Machine-learning estimates, not calculations

Task: estimate the ML-estimated HSE result for a Mg_O-K_Mg pair in MgO (space group No. 225) (remark: shallow levels aren't counted).
Answer: transition level ε(3-/2-) measured down from the CBM 0.74 eV

Task: estimate the ML-HSE result for a H_i-Te_O pair in rutile GeO2 (space group No. 136) (remark: shallow levels aren't counted).
Answer: transition level ε(3+/5+) measured down from the CBM 3.53 eV

Q: What does ML-estimated HSE give for Y on Ga's site next to a vacancy of N in wurtzite GaN (space group P63mc) (remark: shallow levels aren't counted)?
A: The transition level ε(0/+) measured down from the CBM is 0.5 eV.

Q: What does ML-HSE give for a Li_i-Zn_Y pair in cubic O3Y2 (space group No. 206) (remark: shallow levels aren't counted)?
A: The transition level ε(+/2+) measured down from the CBM is 5.11 eV.

Task: estimate the ML-estimated HSE result for a Li_Mo-F_S pair in molybdenite (MoS2) (space group No. 194) (remark: shallow levels aren't counted).
Answer: transition level ε(-/0) measured down from the CBM 1.07 eV

Task: estimate the estimated HSE result for Cd on Al's site next to K on Al's site in rhombohedral LaAlO3 (space group R-3c) (remark: shallow levels aren't counted).
Answer: transition level ε(0/+) measured down from the CBM 4.81 eV

Task: estimate the ML-predicted HSE result for Re on Ti's site next to S on O's site in anatase TiO2 (space group I41/amd) (remark: shallow levels aren't counted).
Answer: transition level ε(+/2+) measured down from the CBM 0.7 eV

Task: estimate the estimated HSE result for Ag on Si's site next to Te on Si's site in diamond cubic Si (space group Fd-3m) (remark: shallow levels aren't counted).
Answer: transition level ε(0/+) measured down from the CBM 0.73 eV

Task: estimate the ML-HSE result for Hf on Zr's site next to Nb on Si's site in ZrSiO4 (space group I41/amd) (remark: shallow levels aren't counted).
Answer: transition level ε(-/0) measured down from the CBM 1.03 eV

Q: What does ML-estimated HSE give for Ca on La's site next to a vacancy of O in hexagonal La2O3 (space group P-3m1) (remark: shallow levels aren't counted)?
A: The transition level ε(-/0) measured down from the CBM is 0.91 eV.

Q: What does ML-estimated HSE give for a Zn_Al-Cd_Al pair in zinc-blende AlAs (space group No. 216) (remark: shallow levels aren't counted)?
A: The transition level ε(2-/-) measured down from the CBM is 1.8 eV.

Q: What does ML-estimated HSE give for interstitial Fe next to interstitial K in zinc-blende SiGe (space group F-43m) (an ordered alloy) (remark: shallow levels aren't counted)?
A: The transition level ε(+/2+) measured down from the CBM is 0.91 eV.

Task: estimate the ML-predicted HSE result for a Si_Hf-Sc_Hf pair in HfO2 (space group No. 29) (remark: shallow levels aren't counted).
Answer: transition level ε(2-/-) measured down from the CBM 0.98 eV

Q: What does ML-HSE give for Ga on Sb's site next to interstitial O in zinc-blende GaSb (space group F-43m) (remark: shallow levels aren't counted)?
A: The transition level ε(2-/-) measured down from the CBM is 0.35 eV.

Q: What does estimated HSE give for Sn on C's site next to interstitial N in 4H-SiC (space group P63mc) (remark: shallow levels aren't counted)?
A: The transition level ε(+/2+) measured down from the CBM is 2.52 eV.

Task: estimate the ML-estimated HSE result for B on Si's site next to Ta on Si's site in Si2N2O (space group Cmc21) (remark: shallow levels aren't counted).
Answer: transition level ε(0/+) measured down from the CBM 6.19 eV

Q: What does surrogate HSE give for a Zn_Al-Li_Al pair in sapphire (Al2O3) (remark: shallow levels aren't counted)?
A: The transition level ε(-/0) measured down from the CBM is 6.94 eV.

Task: estimate the ML-estimated HSE result for a Li_i-C_Si pair in α-quartz O2Si (remark: shallow levels aren't counted).
Answer: transition level ε(+/2+) measured down from the CBM 7.72 eV